Estimates, from a fitted model

<!-- Fe₁.₈Co₀.₂SiO₄ ML-estimated static relative permittivity: 7.4 -->
<!-- AsI₇ ML-estimated static relative permittivity: 8.1 -->
<!-- tellurium disulfide (TeS₂) ML-estimated static relative permittivity: 18.5 -->
<!-- CdSi6N8O ML-estimated static relative permittivity: 8.8 -->